Estimates, from a fitted model

# ML-estimated atomic volume [Å³]
Sm₃CrWO₉ (P6₃, hexagonal): 12.28
CAsON₂I₂F₅ (P2₁/c, monoclinic): 20.0
Rb₂Co(H₂P₂O₇)₂·2H₂O: 12.10
V₂SiP₃O₁₂: 11.82
Lu2CdSe4O12: 15.10
K₂CaGeO₄: 16.31
Fe₉Pd: 12.46
SrMnGaF₇: 13.37
RuReB: 11.27
PTeH₈C₃NO₅: 10.69
GdY: 32.6
RbRuNO₃ (Pnma, orthorhombic): 17.39
Na₂TaAgS₄: 25.5
Cs0.12Rb1.88ZnCl2Br2: 32.9
TbAl₉Ge₆Fe₄: 15.54
Hg₃Te₃BO₁₂: 14.17
CsNbPO₆: 16.36
Ni₃Se₈: 18.67
Fe₂H₁₀C₁₂S₂O₁₁ (C2/c, monoclinic): 11.36
Ba2Y2ZnIrO8: 14.06
SmCo₉Pb₂: 14.25
Ba2SnTe3: 38.6
SrZrW₃O₁₂: 15.35
Ni1.97Mg0.03GeO4: 9.95